Crystal	Symmetry	Case	Theory	Remark	(0/−1) level relative to the valence band maximum [eV]
YBiO3	Pnma	Mg on Y's site	ML-HSE06	further charges may be stable	0.28